Surrogate-model predictions.

| Crystal | Symmetry | Theory | Remark | Estimated VBM–CBM gap [eV] |
|---|---|---|---|---|
| Mg14Zn3SnTe17S2 | Imm2, #44 | ML-DFT (r2SCAN) | - | 0.8 |
| ScZnGe | Pnma, #62 | ML-DFT (r2SCAN) | - | 0.0 |
| Zn5In2Sn | I4/mcm, #140 | ML-DFT (r2SCAN) | - | 0.0 |
| Sr3Dy16CoIrO31 | P-1, #2 | ML-DFT (r2SCAN) | 4f levels left out | 0.6 |